Estimates, from a fitted model

# ML-estimated bandgap [eV]; ML-estimated ion-clamped dielectric constant; ML-estimated highest phonon frequency [cm^-1]
Eu₅Mn₁.₉₆Ti₀.₀₄O₁₂: 2.28 5.3 697
Al1 O3 Tl1: 2.81 4.90 695
Ag2 Cd1 S4 Sn1: 1.82 6.1 347
Al0.83Ga0.17As0.556Sb0.444: 1.54 9.6 375
Br6 Pt1 Se2: 1.76 5.8 281
Ge1 La3 Li1 Se7: 2.10 6.7 330
Ba3 Cl24 V2: 1.91 3.59 427
Bi2 Cl1 La1 S4: 1.41 9.4 297
Ca4 P2 S1: 1.92 6.7 371
Ba2 Ga1 Nb1 O6: 3.68 4.58 774
O11 Ta2 Tl4: 2.41 5.5 796
O6 Rb2 Se2 Sr1: 5.01 2.87 807
Cs6MgBr8: 6.07 2.65 173
Ba₀.₉Sr₀.₁In₂P₄O₁₄: 4.21 2.77 1199
Co1 O1 Se1 Y1 (No. 129): 0.99 7.5 507
Sc₁.₇₆Mn₂Al₀.₂₄O₇: 1.95 6.4 759
KNdSiTe4: 1.57 7.0 348
Cu₂Zn₀.₉Cd₀.₁SnS₄: 1.50 7.3 356
Be2 Ga1 Na1 S4: 4.07 4.66 566
As1 K3 Se11 Ti2: 1.36 6.5 353
Ag1 Ge1 Rh1 S4: 1.36 10.0 414
Al₀.₆₁In₀.₃₉N: 3.27 4.84 767
S3 Si3 Sm2 Te12 Zr3: 0.77 9.8 447
Ca₂VO₇As₀.₈P₀.₂: 3.48 3.30 1020